Ba8O23Po3Sr6 (C2/c, #15) was studied in ML-r²SCAN and HSE06, where its strongest infrared line's intensity equals 2395 km/mol.